# Machine-learning estimates for materials that may not exist (not simulated directly)

With ML-r²SCAN+U on a learned potential's paths, we obtain for cadmium vacancy diffusion in MnCd2S4 in I4_1/acd, #142 (ion charge: 2, path: the easiest) a diffusion energy barrier of 0.6 eV.

Calculations on indium diffusing interstitially in InRu2Sc8 in Imm2, #44 (path: the easiest) with ML-r²SCAN on a learned potential's paths yield a diffusion energy barrier of 0.7 eV.

Calculations on tin diffusing interstitially in Sn2Ba3Sb2 in C2/m, #12 (ion charge: 3, path: the easiest) with ML-r²SCAN on a learned potential's paths yield a diffusion energy barrier of 0.5 eV.

With ML-r²SCAN+rVV10 on a learned potential's paths, we obtain for antimony diffusing interstitially in InNa3SbP15 in R-3, #148 (path: the easiest) a diffusion energy barrier of 0.7 eV.

With ML-r²SCAN on a learned potential's paths, we obtain for rhodium vacancy diffusion in Rh (path: the easiest) a diffusion energy barrier of 1.9 eV.

With ML-r²SCAN on a learned potential's paths, we obtain for oxygen vacancy diffusion in IrBa2O6 in P6_3mc, #186 (path: the easiest) a diffusion energy barrier of 0.8 eV.

Calculations on barium vacancy diffusion in BiMn2BaAs in I4mm, #107 (path: the easiest) with ML-HSE06 on a learned potential's paths yield a diffusion energy barrier of 1.3 eV.

With ML-HSE06 on a learned potential's paths, we obtain for strontium vacancy diffusion in Sr3As2S8 in P-3m1, #164 (ion charge: 2, path: the easiest) a diffusion energy barrier of 0.8 eV.

With ML-r²SCAN on a learned potential's paths, we obtain for ruthenium diffusing interstitially in Ga3Ru4Fe in I4/mmm, #139 (path: the easiest) a diffusion energy barrier of 0.5 eV.

Calculations on tin vacancy diffusion in SnLa2BaAs2Se8 in R-3m, #166 (ion charge: 2, path: the easiest) with ML-HSE06 on a learned potential's paths yield a diffusion energy barrier of 1.3 eV.

Calculations on oxygen diffusing interstitially in Zn4CdO5 in I-4m2, #119 (path: the easiest) with ML-r²SCAN on a learned potential's paths yield a diffusion energy barrier of 1.0 eV.

With ML-r²SCAN on a learned potential's paths, we obtain for Sn migration by the interstitial mechanism in Sn3H in P-4m2 (path: the easiest) a diffusion energy barrier of 0.3 eV.

With ML-HSE06 on a learned potential's paths, we obtain for vanadium vacancy diffusion in Y2VO8P in I-4m2, #119 (ion charge: 3, path: the easiest) a diffusion energy barrier of 2.2 eV.

With ML-HSE06 on a learned potential's paths, we obtain for aluminum diffusing interstitially in Al26GaP27 in F-43m, #216 (ion charge: 3, path: the easiest) a diffusion energy barrier of 1.6 eV.

With ML-r²SCAN+U on a learned potential's paths, we obtain for O migration by the vacancy mechanism in Ba2Fe2O5 in P4/mmm (charge: 3, path: the easiest) a diffusion energy barrier of 0.7 eV.

Calculations on Ga migration by the vacancy mechanism in GaSb in F-43m (charge: 3, path: the easiest) with ML-r²SCAN+rVV10 on a learned potential's paths yield a diffusion energy barrier of 1.6 eV.